Estimated by a model fitted to DFT

Task: estimate the ML-r²SCAN+rVV10 result for AuSn(10-11) [P63/mmc]/BiPO4(10-10) [P3121] (remark: this method failed a lab check: work of separation).
Answer: work of separation 0.64 J/m²

Task: estimate the ML-r²SCAN+rVV10 result for Mo2B(211) [I4/mcm]/Bi2OS2(001) [P4/nmm] (remark: this method failed a lab check: work of separation).
Answer: work of separation 2.32 J/m²